This document contains no calculations or measurements, only machine-learned estimates of what each named method would give. Some random noise has been added.

The ML-estimated r2SCAN result for the interfacial work of separation (both surfaces relaxed, impurity retained by the one that binds it more strongly) of the Sn(100)-on-MnP-type PtSi(111) interface carrying 3.8 O atoms per square nanometre (remark: not checked against measurements) is 1.3 J/m².
In the ML-estimated HSE06 description of the nearest-neighbour pair of one La atom in place of a host Ge atom and Mo at an interstitial site in germanium, the association energy (energy released on pairing, with all species neutral) is about 2.17 eV.
The entry for one Sb atom in place of a host Si atom located at the Si(001)/Sc boundary (remark: an idealized interface) records the ML-estimated r2SCAN solute segregation energy (energy with the dopant at its preferred interface site less that with it in the semiconductor) as -1.20 eV.
The ML-estimated r2SCAN functional places the segregation energy (final minus initial energy as the dopant leaves the semiconductor interior for the best interface site) for N on a host lattice site in the interfacial region of ZrGe/Ge(110) (remark: an idealized interface) at -3.1 eV.
Checked the ML-estimated HSE06 defect binding energy (pair and separate parts all uncharged, positive means bound) for interstitial Zn with P on the Hf sublattice as its nearest neighbour in HfSiO4 (I41/amd) and got 4.1 eV.
The energy of segregation (dopant at the optimal interface site minus dopant in the semiconductor) obtained with ML-estimated r2SCAN for C at a site normally held by Si at the Si(001) face beneath a layer of HfGe (FeB type) (remark: an idealized interface) is -1.0 eV.
Question: For interstitial Pd next to Ru occupying one Ti site in TiO2 (I41/amd), what is the binding energy (energy released when two neutral defects form a neutral pair) in ML-estimated HSE06? Answer: about 3.1 eV.
Density functional theory with ML-estimated r2SCAN puts the relaxed separation energy per unit area for TiAl(101) on NiGe(111) (MnP structure) with 9.8 P atoms per square nanometre between them (remark: not checked against measurements) at about 0.9 J/m².
The trapping energy (energy released when the neutral cluster binds one more neutral interstitial) that ML-estimated HSE06 assigns to an extra vanadium atom between lattice sites bound to a vacancy whose nearest neighbours include two Se in Si is about 1.79 eV.
ML-estimated HSE06 puts the neutral-state binding energy for substitutional Cd on the Ca site and the Ta_i defect in adjacent positions in the fluorite CaF2 lattice at 1.55 eV.
ML-estimated r2SCAN+rVV10 predicts the work of separation (relaxed separated slabs minus the joined interface, per unit area, with the impurity on its preferred side) for an interface holding 1.2e15 Cl atoms per square centimetre between Co(0001) and orthorhombic perovskite-type LaScO3(100) (remark: this method failed a lab check: a work of adhesion's change between two substrates) to be 1.3 J/m2.
